# Learned estimates of DFT results for materials that may not exist (not simulated directly)

ML-r2SCAN+U+rVV10 run on ScTlSnBr6 [P312] finished: effective hole mass parallel to the ab plane = 1.76 m_0